ML-DFT-r2SCAN gives Mg2PTa5 (I-43m) a bulk elastic modulus of 155 GPa.